Approximate values: calculated results with some random noise added.

For Bi(0001) on VSi2(0001) (C40 structure), the work of interfacial separation per unit area expected from approximate r²SCAN+rVV10 is 0.8 J/m^2.
According to approximate r2SCAN meta-GGA, the GB segregation energy E_seg per defect for the O-doped Cu Σ13(320) grain boundary (configuration 2, interstitial site 1) equals about -0.9 eV.
Density functional theory with approximate HSE06 hybrid DFT puts the migration barrier along [0 0 1] for interstitial W diffusion in zircon-type ZrSiO4 (q=+6) at about 0.93 eV.
Modelling a defect pair of Cl replacing Se and a vacant Se site in zinc-blende ZnSe (remark: the host may rearrange around Cl_Se–v_Se(+1)) with approximate r2SCAN meta-GGA, one finds that the trap level E_t − E_v (3+/1+) is 0.3 eV.
In the approximate PBE0 description of Al on Sc's site next to a vacancy of Sc in cubic Sc2O3 (Ia-3) (remark: the host may rearrange around Al_Sc–v_Sc(+1); the host may rearrange around v_Sc(+1)), the pairing energy (energy released on pairing) for Al_{Sc} (q = 0) + Va_{Sc} (q = +1) → (Al_{Sc}–Va_{Sc}) (q = +1) is 0.66 eV.
System: arsenic in gold at 500 K; functional: approximate r2SCAN meta-GGA; segregation energy at the most favourable site: about -0.5 eV.
Applied to PbI2 monolayer in contact with Rh(100) (remark: the sheet didn't stay whole), approximate r²SCAN+rVV10 gives the unrelaxed W_sep as about 1.9 J/m^2.
In approximate r2SCAN meta-GGA, the hole barrier from AlAs into GaAs associated with the interface of AlAs on GaAs(001) is about -0.7 eV.
Evaluating the migration barrier along [0 0 1] for interstitial He diffusion in orthorhombic Si2N2O (q=0) with approximate HSE06 hybrid DFT gives 0.27 eV.
In this work, the pairing energy (energy released on pairing) for neutral pair from neutral constituents for a defect pair of a substitutional P atom and a substitutional P atom in Ge-I at the approximate HSE06 hybrid DFT level is about 0.26 eV.
For the segregation energy at the most favourable site of K in Co at 400 K, approximate r2SCAN meta-GGA yields -2.91 eV.
